Surrogate-model predictions

| Crystal | Space group | System | Functional | Result |
|---|---|---|---|---|
| rutile TiO2 | P42/mnm | Be on Ti's site next to Sn on Ti's site | ML-predicted HSE | binding energy (positive if they attract) (Be_Ti(+1) + Sn_Ti(0) → Be_Ti–Sn_Ti(+1)) 0.18 eV |
| 4H-SiC | - | complex formed by Cl on the Si site and Ga on the Si site | estimated HSE | binding energy (positive if they attract) (Cl_Si(+3) + Ga_Si(-1) → Cl_Si–Ga_Si(+2)) 1.39 eV |
| β-Si3N4 | No. 176 | complex formed by Ag on the Si site and Br on the N site | ML-HSE | binding energy (positive if they attract) (Ag_Si(-3) + Br_N(+2) → Ag_Si–Br_N(-1)) 3.78 eV |
| α-quartz SiO2 | P3221 | vacancy of O next to interstitial K | ML-HSE | binding energy (positive if they attract) (Fermi level at the valence band's top) -1.18 eV |
| m-HfO2 | - | complex formed by Mo on the Hf site and Si on the Hf site | ML-predicted HSE | binding energy (positive if they attract) (Mo_Hf(+2) + Si_Hf(0) → Mo_Hf–Si_Hf(+2)) 0.7 eV |
| Ge-I | - | complex formed by substitutional Pt and substitutional Si | ML-HSE | binding energy (positive if they attract) (between neutral defects) 0.05 eV |
| Hf1 O4 Zr1 | No. 7 | complex formed by K on the Hf site and Sc on the Hf site, ordered mixed crystal | surrogate HSE | binding energy (positive if they attract) (K_Hf(-3) + Sc_Hf(-1) → K_Hf–Sc_Hf(-4)) -0.34 eV |
| hexagonal GaN | - | complex formed by Li on the Ga site and interstitial Ga | estimated HSE | binding energy (positive if they attract) (Fermi level at the conduction band's bottom) 3.19 eV |
| 2H-WS2 | P63/mmc | C on S's site next to Li on W's site | ML-predicted HSE | binding energy (positive if they attract) (C_S(-1) + Li_W(-2) → C_S–Li_W(-3)) -0.12 eV |
| h-BN | - | complex formed by Si on the N site and an interstitial Li atom | ML-estimated HSE | binding energy (positive if they attract) (Si_N(0) + Li_i(+1) → Si_N–Li_i(+1)) 0.85 eV |
| wurtzite ZnO | No. 186 | complex formed by F on the O site and Te on the O site | surrogate HSE | binding energy (positive if they attract) (F_O(+1) + Te_O(+1) → F_O–Te_O(+2)) -0.13 eV |
| hexagonal La2O3 | P-3m1 | Si on La's site next to interstitial Na | ML-HSE | binding energy (positive if they attract) (Si_La(-1) + Na_i(+1) → Si_La–Na_i(0)) 0.63 eV |
| sinoite (Si2N2O) | - | complex formed by Ca on the Si site and a Si monovacancy | estimated HSE | binding energy (positive if they attract) (Fermi level at mid-gap) 0.64 eV |
| Hf1 O4 Si1 | No. 141 | complex formed by C on the Hf site and Y on the Hf site | surrogate HSE | binding energy (positive if they attract) (C_Hf(-2) + Y_Hf(-1) → C_Hf–Y_Hf(-3)) -0.22 eV |
| diamond cubic Si | - | complex formed by substitutional Cr and substitutional Zn | ML-predicted HSE | binding energy (positive if they attract) (Cr_Si(0) + Zn_Si(-1) → Cr_Si–Zn_Si(-1)) 1.38 eV |
| cubic diamond (C) | - | complex formed by substitutional Pt and an interstitial Li atom | ML-HSE | binding energy (positive if they attract) (Pt_C(-1) + Li_i(+1) → Pt_C–Li_i(0)) 2.95 eV |
| w-AlN | - | complex formed by In on the Al site and Zn on the Al site | ML-HSE | binding energy (positive if they attract) (In_Al(0) + Zn_Al(-1) → In_Al–Zn_Al(-1)) -0.02 eV |
| cubic Y2O3 | Ia-3 | F on O's site next to Mo on Y's site | ML-estimated HSE | binding energy (positive if they attract) (F_O(-1) + Mo_Y(-1) → F_O–Mo_Y(-2)) 0.77 eV |
| zinc-blende ZnSe | F-43m | interstitial H next to interstitial O | surrogate HSE | binding energy (positive if they attract) (H_i(+1) + O_i(0) → H_i–O_i(+1)) 0.47 eV |
| beta-Ga2O3 | - | complex formed by Ge on the Ga site and an interstitial Cl atom | ML-HSE | binding energy (positive if they attract) (Ge_Ga(+1) + Cl_i(+1) → Ge_Ga–Cl_i(+2)) -0.46 eV |
| zinc-blende SiGe | - | complex formed by Al on the Si site and an interstitial Co atom, ordered mixed crystal | surrogate HSE | binding energy (positive if they attract) (Al_Si(-1) + Co_i(+1) → Al_Si–Co_i(0)) 0.45 eV |
| rhombohedral LaAlO3 | R-3c | Cd on Al's site next to interstitial F | surrogate HSE | binding energy (positive if they attract) (between neutral defects) 0.91 eV |
| CuAu-I ordered InGaAs2 | - | complex formed by O on the As site and Te on the As site, ordered mixed crystal | estimated HSE | binding energy (positive if they attract) (Fermi level at the valence band's top) -0.14 eV |
| rock-salt MgO | - | complex formed by Cd on the Mg site and Te on the O site | ML-estimated HSE | binding energy (positive if they attract) (Fermi level at the valence band's top) -0.44 eV |